Surrogate-model predictions

Formula, Theory, Remark, Interfacial work of separation [J/m²]
cubic YSe(100) on top of hexagonal LaGa2(10-12), ML-r2SCAN+rVV10, -, 1.11
P-421c Pd4Se(001) on P63/mmc Mg(0001), ML-r2SCAN+rVV10, -, 3.35
P4/mmm TiAlN2(001) [rock salt (100)] on Cmcm YGe(111), ML-r2SCAN+rVV10, -, 1.78
Pb(111)–Cu2O(111) interface, ML-r2SCAN+rVV10, this method failed a lab check: a work of adhesion's change between two substrates, 1.2
P4/nmm LaSF(101) on I4/mmm Ba3In2O6(001), ML-r2SCAN+rVV10, -, 0.9
P63/mmc Ta2AlC(0001) on F-43m AlAs(111)B, ML-r2SCAN+rVV10, this method failed a lab check: work of separation, 3.46
cubic LaNi2(100) on top of rutile RuO2(110), ML-r2SCAN+rVV10, -, 3.81
hexagonal MoN(11-20) on top of tetragonal Ta5Si3(101), ML-r2SCAN+rVV10, -, 4.71